# Properties predicted by machine learning

According to ML-r²SCAN+rVV10 with HSE06 band edges, Pm-3m YMg(100) on I4/m Ba2CaWO6(110) (remark: this method failed a lab check) has an n-type Schottky barrier of 0.2 eV.
At the ML-r²SCAN+rVV10 with HSE06 band edges level, Sn (101) on a RbPrSe₂ (0001) substrate (remark: this method failed a lab check; 4f levels left out) shows an n-type Schottky barrier of 2.4 eV.
According to ML-r²SCAN, Sr/Si site exchange in SrCaSiO₄ (calcium strontium orthosilicate) in #62 (charge: 0) has a formation energy of a pair of neighbouring anti-site defects of 5.7 eV.
At the ML-r²SCAN+rVV10 level, single-layer Sb₂Te₃ supported on ZrN (100) shows a work of adhesion W_adh for rigid separation of 1.3 J m⁻².
According to ML-r²SCAN, Ga1 P1 Se4 in #82 has an ε_s of 9.
At the ML-r²SCAN level, the As5 Ba2 Os2 Pd4(103) surface in #139 shows a vacuum work function of 4.0 eV.
According to ML-r²SCAN+rVV10, Fm-3m HoAs(100) on Amm2 BaTiO3(100) (remark: this method failed a lab check) has a work per unit area to separate the interface into two free surfaces of 1.4 J m⁻².
According to ML-r²SCAN, the Pt8 Si1(411) surface in #139 has a vacuum work function of 5.5 eV.